Learned estimates of DFT results for known or invented materials.

ML-r2SCAN+rVV10 gives Ag₂SiO₃ (010) deposited on CaCN₂ (112̄0) (remark: this method failed a lab check) a work per unit area to separate the interface into two free surfaces of 1.4 J/m².

ML-r2SCAN+rVV10 predicts that Fm-3m Au(111) on Cmcm TlI(111) (remark: this method failed a lab check) has a work per unit area to separate the interface into two free surfaces of 0.7 J/m².

ML-r2SCAN+rVV10 gives InGaAs₂ (112) [zincblende (110)] deposited on cubic CdSe (110) (remark: this method failed a lab check) a work per unit area to separate the interface into two free surfaces of 1.1 J/m².

ML-r2SCAN+rVV10 gives Ibam Na3AgO2(112) on R-3c InBO3(10-11) (remark: this method failed a lab check) a work per unit area to separate the interface into two free surfaces of 1.7 J/m².

ML-r2SCAN+rVV10 gives CuCrO₂ (11̄02) deposited on AgIn₅Se₈ (001) (remark: this method failed a lab check) a work per unit area to separate the interface into two free surfaces of 0.6 J/m².

ML-r2SCAN+rVV10 predicts that NbGa₃ (001) deposited on PtSn (101̄0) (remark: this method failed a lab check) has a work per unit area to separate the interface into two free surfaces of 2.1 J/m².

ML-r2SCAN+rVV10 gives Ti₂C (100) deposited on CaHCl (001) (remark: this method failed a lab check) a work per unit area to separate the interface into two free surfaces of 0.4 J/m².

ML-r2SCAN+rVV10 predicts that Cu₂GeTe₃ (010) deposited on Cr₃C (010) (remark: this method failed a lab check) has a work per unit area to separate the interface into two free surfaces of 3.1 J/m².